Machine-learning estimates, not calculations

surrogate r2SCAN predicts that I_int with charge 0 in SiC (3C) has a migration energy of 1.94 eV.

ML-estimated HSE06 gives the Li_Hf substitutional defect next to the C-on-O substitution in monoclinic HfO2 (remark: shallow levels aren't counted) a +1/0 charge-state transition energy above the VBM of 3.47 eV.